Surrogate-model predictions

Crystal  Theory  Remark  Work of separation [J/m^2]
Im-3m Li(100) on P63/mmc BaAgSb(10-10)  ML-r2SCAN+rVV10  this method failed a lab check: work of separation  0.78
P42/mnm TaO2(100) on Cmmm BiTi8O7(010)  ML-r2SCAN+rVV10  -  1.63
AlGaN2(100) [wurtzite (11-20)] covered by sodium hydride (100)  ML-r2SCAN+rVV10  -  0.87
cadmium chloride (0001) covered by TaRu(111)  ML-r2SCAN+rVV10  this method failed a lab check: work of separation  0.66
I4/mcm Ta2B(001) on I4/mmm Ba2ZrO4(001)  ML-r2SCAN+rVV10  this method failed a lab check: work of separation  1.19
gold(100) covered by titanium diantimonide (110)  ML-r2SCAN+rVV10  -  2.25
I41/amd Sn(100) on Fm-3m SrS(100)  ML-r2SCAN+rVV10  this method failed a lab check: work of separation  0.47
Im-3m V(110) on Cmcm YGe(001)  ML-r2SCAN+rVV10  -  2.81
strontium orthovanadate (01-15) covered by Bi2GeO5(100)  ML-r2SCAN+rVV10  -  1.16
silica(001) [P41212] covered by SrZn2P2(0001)  ML-r2SCAN+rVV10  -  1.28
CaMg2As2(0001) covered by indium(110)  ML-r2SCAN+rVV10  this method failed a lab check: work of separation  0.68
rhombohedral lanthanum aluminate (10-14) covered by scandium tantalate (110)  ML-r2SCAN+rVV10  -  2.23
copper monotelluride (001) covered by ytterbium(111)  ML-r2SCAN+rVV10  -  1.39
manganese titanate (0001) covered by TbZn(111)  ML-r2SCAN+rVV10  this method failed a lab check: work of separation  2.84
Fm-3m Cu(100) on R-3m NaInS2(10-14)  ML-r2SCAN+rVV10  this method failed a lab check: work of separation  1.22
LiAlGe(110) covered by copper germanium sulfide (010)  ML-r2SCAN+rVV10  -  1.09